| crystal | theory | remark | density (d) [g/cm3] |
|---|---|---|---|
| amorphous Sb23As24Ge53 | ML-r2SCAN+rVV10 | a learned potential made the glass | 5.5 |
| amorphous Sb81Y19 oxide | ML-r2SCAN+rVV10 | a learned potential made the glass | 5.7 |
| melt-quenched amorphous SiPBOxNy (Si:P:B = 74:23:3, O:N = 85:15) | ML-r2SCAN+rVV10 | a learned potential made the glass | 2.4 |
| amorphous Lu90Si10 oxide | ML-r2SCAN+rVV10 | a learned potential made the glass | 8.7 |
| amorphous Ge29In24Te47 | ML-r2SCAN+rVV10 | a learned potential made the glass | 5.7 |
| melt-quenched amorphous Pb0.48Te0.28Ca0.16Bi0.08O1.32 | ML-r2SCAN+rVV10 | a learned potential made the glass | 6.9 |
| melt-quenched amorphous P0.04Te0.44Se0.52 | ML-r2SCAN+rVV10 | a learned potential made the glass | 5.0 |
| melt-quenched amorphous Pb0.95W0.05O1.1 | ML-r2SCAN+rVV10 | a learned potential made the glass | 8.0 |
| a-Fe0.77La0.1P0.13 | ML-r²SCAN | a learned potential made the glass | 7.0 |
| melt-quenched amorphous SiNbMgOxNy (Si:Nb:Mg = 66:21:13, O:N = 91:9) | ML-r2SCAN+rVV10 | a learned potential made the glass | 3.0 |
| melt-quenched amorphous Ba0.6Al0.4O1.2 | ML-r2SCAN+rVV10 | a learned potential made the glass | 4.8 |
| melt-quenched amorphous La0.42Hf0.4Al0.18O1.7 | ML-r2SCAN+rVV10 | a learned potential made the glass | 7.0 |